PbTa/amorphous Al2O3 by ML-DFT (r2SCAN) (remark: a learned potential made the glass) → unrelaxed work of separation 0.25 J/m²
AuIr/amorphous SiO2 by ML-DFT (r2SCAN) (remark: a learned potential made the glass) → unrelaxed work of separation 0.10 J/m²
PbSr on amorphous HfO2 by ML-DFT (r2SCAN) (remark: a learned potential made the glass) → unrelaxed work of separation 1.96 J/m²
largely disordered Zr3Ti/amorphous HfO2 by ML-DFT (r2SCAN) (remark: a learned potential made the glass) → unrelaxed work of separation 4.11 J/m²